Task: estimate the ML-r2SCAN with HSE06's shift result for melt-quenched amorphous silicon magnesium niobium oxide (Si0.54Mg0.4Nb0.06O1.63) (remark: a learned potential made the glass; this method failed a lab check).
Answer: estimated Tauc gap 4.9 eV

Task: estimate the ML-r2SCAN with HSE06's shift result for melt-quenched amorphous S-Se-Y (22 at.% Se and 17 at.% Y, balance S) (remark: a learned potential made the glass; this method failed a lab check).
Answer: estimated Tauc gap 2.0 eV

Task: estimate the ML-r2SCAN with HSE06's shift result for amorphous Al71Si16Ca13 oxide (remark: a learned potential made the glass; this method failed a lab check).
Answer: estimated Tauc gap 5.8 eV

Task: estimate the ML-r2SCAN with HSE06's shift result for melt-quenched amorphous Se-Ge-Sb-As (27 at.% Ge, 16 at.% Sb and 8 at.% As, balance Se) (remark: a learned potential made the glass; this method failed a lab check).
Answer: estimated Tauc gap 1.0 eV

Q: What does ML-r2SCAN with HSE06's shift give for melt-quenched amorphous Al-Sr-O (cation ratio Al:Sr = 80:20) (remark: a learned potential made the glass; this method failed a lab check)?
A: The estimated Tauc gap is 5.4 eV.

Q: What does ML-r2SCAN with HSE06's shift give for melt-quenched amorphous Al-Se-Ge-Ta (27 at.% Se, 20 at.% Ge and 15 at.% Ta, balance Al) (remark: a learned potential made the glass; this method failed a lab check)?
A: The estimated Tauc gap is 1.8 eV.

Task: estimate the ML-r2SCAN with HSE06's shift result for melt-quenched amorphous hafnium zirconium lanthanum oxide (Hf0.42Zr0.4La0.18O1.91) (remark: a learned potential made the glass; this method failed a lab check).
Answer: estimated Tauc gap 5.3 eV

Q: What does ML-r2SCAN with HSE06's shift give for melt-quenched amorphous silicon lanthanum calcium boron oxide (Si0.56La0.23Ca0.16B0.05O1.7) (remark: a learned potential made the glass; this method failed a lab check)?
A: The estimated Tauc gap is 6.5 eV.

Q: What does ML-r2SCAN with HSE06's shift give for melt-quenched amorphous zinc silicon boron oxide (Zn0.44Si0.41B0.15O1.485) (remark: a learned potential made the glass; this method failed a lab check)?
A: The estimated Tauc gap is 4.4 eV.

Q: What does ML-r2SCAN with HSE06's shift give for amorphous Se90Y10 oxynitride with 50% N (remark: a learned potential made the glass; this method failed a lab check)?
A: The estimated Tauc gap is 3.1 eV.

Q: What does ML-r2SCAN with HSE06's shift give for melt-quenched amorphous calcium zirconium germanium oxide (Ca0.39Zr0.35Ge0.26O1.61) (remark: a learned potential made the glass; this method failed a lab check)?
A: The estimated Tauc gap is 5.3 eV.

Q: What does ML-r2SCAN with HSE06's shift give for amorphous Al66Sr21Co13 oxide (remark: a learned potential made the glass; this method failed a lab check)?
A: The estimated Tauc gap is 4.5 eV.

Task: estimate the ML-r2SCAN with HSE06's shift result for melt-quenched amorphous Nb-Ge-Se (37 at.% Ge and 25 at.% Se, balance Nb) (remark: a learned potential made the glass; this method failed a lab check).
Answer: estimated Tauc gap 2.0 eV

Task: estimate the ML-r2SCAN with HSE06's shift result for melt-quenched amorphous zirconium aluminum barium oxide (Zr0.42Al0.4Ba0.18O1.62) (remark: a learned potential made the glass; this method failed a lab check).
Answer: estimated Tauc gap 5.4 eV

Q: What does ML-r2SCAN with HSE06's shift give for melt-quenched amorphous P-Te-Ga-S (23 at.% Te, 18 at.% Ga and 9 at.% S, balance P) (remark: a learned potential made the glass; this method failed a lab check)?
A: The estimated Tauc gap is 1.0 eV.

Task: estimate the ML-r2SCAN with HSE06's shift result for amorphous Y60Si40 oxynitride with 37% N (remark: a learned potential made the glass; this method failed a lab check).
Answer: estimated Tauc gap 4.2 eV